These notes report only estimates from a machine-learned model of what the named methods would give, not calculations or measurements. Some random noise has been added.

Evaluating the relaxed adhesion energy (work per area to split the interface, minimized over which surface keeps the impurity) for the Re(0001)/TiO2(101) (rutile structure) junction incorporating 6.0 O atoms per square nanometre (remark: not checked against measurements) with ML-predicted r2SCAN gives 1.1 J/m2.
With ML-predicted r2SCAN+rVV10, the work of separation for the Cu(111)/B-ended ReB2(0001) (rhenium diboride structure) interface after the addition of 7.9e14 Cl atoms per square centimetre (remark: this method has passed no lab check, and failed one on pairs that react) is 0.6 J/m2.
Going by ML-predicted r2SCAN, the work of separation for the V(110)/fluorite-type PbF2(111) interface with F at an areal density of 3.3 nm^-2 (remark: not checked against measurements) should be 1.47 J/m2.
For Mg(0001) on NbC(001) (rock salt structure) with 10.0 atoms/nm² of O where the two meet (remark: this method has passed no lab check, and failed one on pairs that react), the work of separation (relaxed separated slabs minus the joined interface, per unit area, with the impurity on its preferred side) at the ML-predicted r2SCAN+rVV10 level of theory is 1.2 J/m².
For Nb(110) on Pb-ended tetragonal perovskite-type PbTiO3(100) with F at a dose of 1.2e15 cm^-2 between them (remark: not checked against measurements), the ML-predicted r2SCAN relaxed work of adhesion is about 0.1 J/m2.
The value we adopt for the ML-predicted r2SCAN relaxed work of adhesion of In(101) in contact with Ni2Si(210) (Co2Si structure) across an interface containing 2.4 atoms of B per square nanometre (remark: not checked against measurements) is 1.59 J/m².
The ML-predicted r2SCAN+rVV10 prediction for the impurity-modified work of separation of Ba(110) bonded to B-ended aluminium diboride-type VB2(0001) with S at 0.67 monolayer coverage in between (remark: this method has passed no lab check, and failed one on pairs that react) is 2.90 J/m2.
Q: What is the ML-predicted r2SCAN relaxed separation energy per unit area for an overlayer of Ag(111) on B-ended TaB2(0001) (aluminium diboride structure) with H at 0.33 monolayer coverage at the buried interface (remark: not checked against measurements)? A: 1.2 J/m2.
For Cu3Au(111) in contact with Al-ended 211 MAX-type Ti2AlN(0001) across an interface containing P impurities at 1.0e15 cm⁻² (remark: this method has passed no lab check, and failed one on pairs that react), the relaxed film-substrate work of separation at the ML-predicted r2SCAN+rVV10 level of theory is 1.86 J/m2.
